Surrogate-model predictions

With ML-predicted r2SCAN+rVV10, we obtain for P4/mmm BaNb4O6(001) on Pmmm KAuO2(010) (remark: this method failed a lab check: work of separation) a work of separation of 0.62 J m⁻². With ML-predicted r2SCAN+rVV10, we obtain for a TiC(100)/TiRu(110) stack a work of separation of 3.63 J m⁻². Calculations on Re(0001) on GeO$_2$(100) (rutile type) with ML-predicted r2SCAN+rVV10 (remark: this method failed a lab check: a work of adhesion's change between two substrates) yield a work of separation of 1.71 J m⁻². Calculations on a ScPt$_3$(110)/Pd(100) stack with ML-predicted r2SCAN+rVV10 yield a work of separation of 3.87 J m⁻².